Surrogate-model predictions for real and hypothetical materials

We ran ML-r2SCAN on amorphous (Nb2O5)0.538(HfO2)0.462 (remark: a learned potential made the glass) and found that its static dielectric constant is 21.

We ran ML-r2SCAN on amorphous Sb9Te11Se80 (remark: a learned potential made the glass) and found that its static dielectric constant is 15.